Estimates, from a fitted model

ML-estimated volume per atom V₀ [Å³]:
Ge1.59Bi1.94Te4.25Se0.75, 30.2
BaGeSr, 36.1
HgH4C4S4N6 (C2/c, #15), 14.37
B12ClCs3H12, 13.50
HO24Ta2Tl2V7, 14.84
Ga0.75Al0.25Sb, 28.5
CdH9C4SO2, 10.20
BrH7Na8NbO2, 14.61